# Output of a DFT surrogate

CsIr(PO4)2 (C2/m) by ML-r2SCAN -> m*h,∥c 5 m₀
Pd2AuZn9 (P4/mmm) by ML-r2SCAN -> bulk-to-shear modulus ratio 3.8